Values estimated by a neural network (not first-principles results)

ML-r²SCAN predicts that BeGeO₃ [Cmcm, no. 63] has a static dielectric constant ε0 of 13.
ML-r²SCAN gives InPO4 [P21/c] a static dielectric constant ε0 of 9.
ML-r2SCAN+U, with HSE06's ε∞ gives SrV(PO4)2 [P-1] a static dielectric constant ε0 of 12.
ML-r2SCAN and r2SCAN+rVV10 gives GaSnSbSe [P3m1, no. 156] a static dielectric constant ε0 of 14.
ML-r²SCAN gives SrCaAl6B2O14 [Cmcm] a static dielectric constant ε0 of 9.
ML-r2SCAN+U and HSE06 gives Ac₂Mn₁₁NiO₂₂ [Amm2, no. 38] a static dielectric constant ε0 of 14.
ML-r2SCAN and r2SCAN+rVV10 predicts that NaSmS2 [R-3m] has a static dielectric constant ε0 of 13.
ML-r2SCAN and r2SCAN+rVV10 predicts that Rb₂Zn₃Se₄ [Ibam, no. 72] has a static dielectric constant ε0 of 9.
ML-r2SCANh predicts that MgMo₃O₇ [R3, no. 146] has a static dielectric constant ε0 of 13.
ML-r²SCAN predicts that ordered K₀.₅Li₀.₅AlMo₂O₈ [P1, no. 1] has a static dielectric constant ε0 of 7.
ML-r2SCAN and HSE06 predicts that EuPS3 [P21/c] has a static dielectric constant ε0 of 9.
ML-r2SCAN and r2SCAN+rVV10 gives MgBr2 [R-3m] a static dielectric constant ε0 of 5.8.